# Approximate values from a learned model for real and hypothetical materials (not first-principles results)

Calculations on MgAl2Ni3P2N8 (C2/c, no. 15) with an ML model of a calculation of effective masses (r2SCAN on HSE06's structure, without spin-orbit coupling) yield an average hole effective mass of 2.06 m₀.
With ML-r2SCAN, we obtain for ordered Cs0.4Rb0.6ZnF3 (P4/mbm, no. 127) a mh* of 2.10 m₀.
With ML-HSE06 with spin-orbit coupling where it matters, averaged at 300 K, we obtain for Y3Ta6Bi4N3O21 (R3m) an average hole effective mass (HSE06) of 2.99 m₀.
Calculations on CsNa2IrH6 (Ibca) with ML-r2SCAN yield a mh* of 25.9 m₀.
With ML-r2SCAN, we obtain for Cs2KRuRh4F18 (P-1, no. 2) a mh* of 16.4 m₀.
With ML-r2SCAN, we obtain for HfZr2Zn3F18 (P-1, no. 2) a mh* of 5.7 m₀.
With ML-r2SCAN, we obtain for Ac2Hf2O7 (Fd-3m, no. 227) a mh* of 1.81 m₀.
With ML-r2SCAN, we obtain for Ho2TiO4S (Pbcm) a mh* of 0.88 m₀.
With ML-r2SCAN+rVV10, we obtain for AgAlBr6 (P-1, no. 2) a mh* of 2.40 m₀.
Calculations on CdIBr2 (Pc, no. 7) with ML-r2SCAN+rVV10 yield a mh* of 2.42 m₀.
With ML-r2SCAN+rVV10, we obtain for CsCrP2Se6S (C2, no. 5) a mh* of 3.03 m₀.
Calculations on LaYTaNbO8 (P2/c, no. 13) with ML-r2SCAN yield a mh* of 2.87 m₀.